Estimated by a model fitted to DFT

| Formula | Functional | Remark | Work of separation [J/m²] |
|---|---|---|---|
| CaTiO3(010)/NaH(100) stack | ML-predicted r2SCAN+rVV10 | - | 0.85 |
| Ta3Al2C(110)/K2Te(110) stack | ML-predicted r2SCAN+rVV10 | this method failed a lab check: work of separation | 0.99 |
| RbTmO2(0001)/Bi4Te3(10-14) stack | ML-predicted r2SCAN+rVV10 | - | 0.42 |
| Cu2CdSiTe4(110)/CuAlTe2(110) stack | ML-predicted r2SCAN+rVV10 | - | 0.76 |
| Pm-3m TbMg(100) on Pm-3m KMgF3(110) | ML-predicted r2SCAN+rVV10 | this method failed a lab check: work of separation | 1.09 |
| Fm-3m Co(111) on Pm-3m Ni3Si(111) | ML-predicted r2SCAN+rVV10 | - | 4.86 |
| TaB2(0001)/Be(0001) stack | ML-predicted r2SCAN+rVV10 | - | 4.54 |
| Sn(100)/Zr2Si(101) stack | ML-predicted r2SCAN+rVV10 | - | 2.49 |
| Hf2Si(101)/NbIr(110) stack | ML-predicted r2SCAN+rVV10 | - | 4.4 |
| TaIr3(111)/Te2O5(100) stack | ML-predicted r2SCAN+rVV10 | this method failed a lab check: work of separation | 2.76 |
| TiAl(101)/OsAs2(010) stack | ML-predicted r2SCAN+rVV10 | this method failed a lab check: work of separation | 2.88 |
| Sc(0001) deposited on MgB-terminated MgB2(10−14) | ML-predicted r2SCAN+rVV10 | this method has passed no lab check, and failed one on pairs that react | 3.19 |
| RuO2(100)/NbAs2(001) stack | ML-predicted r2SCAN+rVV10 | - | 3.19 |
| Mg(10-11)/CrB4(001) stack | ML-predicted r2SCAN+rVV10 | - | 2.39 |
| Pd13Te3(100)/DyNiSb(100) stack | ML-predicted r2SCAN+rVV10 | this method failed a lab check: work of separation | 2.85 |
| SrTl(110)/Rh2P(110) stack | ML-predicted r2SCAN+rVV10 | - | 2.57 |
| Cu(111)/PrPt2(111) stack | ML-predicted r2SCAN+rVV10 | - | 2.86 |
| Al(110)/NbRu(101) stack | ML-predicted r2SCAN+rVV10 | - | 3.32 |
| cubic NbN(100)/Hf(0001) stack | ML-predicted r2SCAN+rVV10 | - | 3.8 |
| tetragonal HfO2(100)/Ge4As2Te7(0001) stack | ML-predicted r2SCAN+rVV10 | - | 0.54 |
| Mo2C(101)/Ge4As2Te7(0001) stack | ML-predicted r2SCAN+rVV10 | this method failed a lab check: work of separation | 1.84 |
| TaB2(0001)/Cr5B3(112) stack | ML-predicted r2SCAN+rVV10 | - | 5.54 |
| CoAl(111)/HfTe5(010) stack | ML-predicted r2SCAN+rVV10 | - | 1.86 |
| PdHg(101)/V2B3(010) stack | ML-predicted r2SCAN+rVV10 | - | 3.14 |
| Ca(111) deposited on MgGa2O4(001) | ML-predicted r2SCAN+rVV10 | this method failed a lab check: a work of adhesion's change between two substrates | 1.48 |
| Cmcm HfGe2(001) on Pnma TlAgTe(100) | ML-predicted r2SCAN+rVV10 | this method failed a lab check: work of separation | 0.88 |
| FeAl6(001)/LiO(10-10) stack | ML-predicted r2SCAN+rVV10 | this method failed a lab check: work of separation | 4.17 |
| MoN(10-10)/PtP2(100) stack | ML-predicted r2SCAN+rVV10 | this method failed a lab check: work of separation | 2.84 |
| ZnAl2S4(110)/Ge(110) stack | ML-predicted r2SCAN+rVV10 | - | 0.89 |
| CoAl(111)/TaAs(103) stack | ML-predicted r2SCAN+rVV10 | - | 3.46 |
| ThIr5(10-10)/V2C(010) stack | ML-predicted r2SCAN+rVV10 | - | 5.24 |
| LaMg3(110)/tetragonal ZrO2(100) stack | ML-predicted r2SCAN+rVV10 | this method failed a lab check: work of separation | 1.62 |